Pt$_2$PdNi [R$\bar{3}$m] was studied in ML-r2SCAN, where its plasma energy equals 6.85 eV.